Approximate values from a learned model

Crystal	Space group	System	Method	Remark	Result
hafnium(0001) (P6₃/mmc) on rubidium iodide (100) (Fm-3m)	-	-	ML-r²SCAN+rVV10 with HSE06 band edges	this method failed a lab check	n-SBH 0.8 eV
rubidium chloride (100) (Fm-3m) with a calcium molybdate (112) (I4₁/a) overlayer	-	-	ML-r²SCAN+rVV10	this method failed a lab check	work per unit area to separate the interface into two free surfaces 0.4 J/m²
YAlCr₆O₁₂	R3, No. 146	-	ML-DFT (r2SCAN)	-	static k value 14
Sn₄As₂Se	Cmcm, No. 63	-	ML-r²SCAN+rVV10	-	enthalpy of formation -0.1 eV atom⁻¹
Hg0.6875Zn0.3125Se0.1875Te0.8125/Zn0.3125Mg0.6875Te on CdTe(001)	-	-	ML-HSE06+SOC	this method failed a lab check	valence band step from Zn₀.₃₁₂₅Mg₀.₆₈₇₅Te to Hg₀.₆₈₇₅Zn₀.₃₁₂₅Se₀.₁₈₇₅Te₀.₈₁₂₅ 0.7 eV
RbLaO₂(0001) (R-3m) on a lithium fluoride (100) (Fm-3m) substrate, lattice match 2	-	-	ML-r²SCAN+rVV10 with HSE06 band edges	-	valence band step from LiF to RbLaO₂ 6.8 eV
Zn₂GeSiAs₄	I-4, No. 82	Ge/Si site exchange, charge: 0	ML-DFT (r2SCAN)	-	formation energy of a close antisite pair 0.0 eV
niobium diselenide/ML antimony telluride junction	-	-	ML-r²SCAN+rVV10 with HSE06 band edges	this method failed a lab check	n-SBH 0.6 eV